Read every value below as a machine-learned estimate of what the stated method would give, not as a calculation or measurement. Some random noise has been added.

If ML-estimated r2SCAN+rVV10 is used for W(110) on Ta2B(101) with sulfur at a coverage of 0.50 ML where the two meet (remark: this method has passed no lab check, and failed one on pairs that react), the resulting work of separation is about 2.53 J m⁻².
Evaluating the work of separation (relaxed, with the impurity staying on whichever surface gives the lower energy) for Sb(0001)/Si-terminated CoSi(111) with fluorine at a coverage of 1.11 ML between film and substrate (remark: not checked against measurements) with ML-estimated DFT-r2SCAN gives about 0.08 J m⁻².
In the case of In(101) on WSi2(001) with 1.22 ML of hydrogen trapped beneath the film (remark: this method has passed no lab check, and failed one on pairs that react), the film-substrate work of separation (including relaxation, with the impurity remaining on the surface where it is more stable) from ML-estimated r2SCAN+rVV10 is about 1.02 J m⁻².
Using ML-estimated DFT-r2SCAN, we find that the work of separation for the Tl(0001)/W2C(111) junction incorporating 11.5 silicon atoms per square nanometre (remark: not checked against measurements) is 0.6 J m⁻².
Here the relaxed interfacial work of separation for Be(0001) on NiSi2(110) with aluminum at an areal density of 6.1 nm^-2 trapped beneath the film (remark: this method has passed no lab check, and failed one on pairs that react) is given by ML-estimated r2SCAN+rVV10 as 2.2 J m⁻².
The ML-estimated DFT-r2SCAN prediction for the relaxed adhesion energy (work per area to split the interface, minimized over which surface keeps the impurity) of an interface holding 4.1 atoms/nm² of manganese between Ag(001) and Ta-terminated Ta2AlC(0001) (remark: not checked against measurements) is 2.5 J m⁻².
In the ML-estimated r2SCAN+rVV10 description of the Pt(111)-on-Ni2B(101) interface carrying chlorine at a dose of 1.4e15 cm^-2 (remark: this method has passed no lab check, and failed one on pairs that react), the relaxed interfacial work of separation is 1.63 J m⁻².
Based on ML-estimated r2SCAN+rVV10, the separation energy per unit area (after relaxation, impurity kept on the side that minimizes the energy) for an interface holding a sheet density of 9.5e14 fluorine atoms per cm² between Sb(0001) and YB6(111) (remark: this method has passed no lab check, and failed one on pairs that react) is estimated at 0.3 J m⁻².
